W2GaCr8Ta [Pmm2]
functional: ML-r²SCAN
reflectance at 450 nm: 59.4 %

Ga2Sr2S5 [P-3m1], Al_{Ga} defect, Δμ at the growth limit of lowest defect ΔH_f
functional: ML-r2SCAN+rVV10 with HSE06 band edges
remark: further charges may be stable
defect formation energy at the valence band maximum (q = -1): 2.27 eV

CrLiCuO4 [P2_1/m]
functional: ML-r²SCAN
energy separation ΔE to the next valence band: 0.038 eV

orthorhombic Cu3Sn(001) on tetragonal IrO2(101), lattice match 4
functional: ML-r2SCAN+rVV10
CPD: -0.74 eV

NbMnHgPd [F-43m]
functional: ML-r²SCAN
Im ε_inter at ħω = 1.25 eV: 30.4

AlInMgF6 [P2_1]
functional: ML-r²SCAN
largest phonon band gap: 24 1/cm

HfRhDy4 [F-43m]
functional: ML-r²SCAN
rms electron group velocity at E_F: 1.58 ×10⁵ m/s

NaCaGa3P4 [P2221], P on Ca's site, in the growth that favours it most
functional: ML-r2SCAN+rVV10 with HSE06 band edges
remark: further charges may be stable
defect formation energy at the valence band maximum (q = 0): 2.07 eV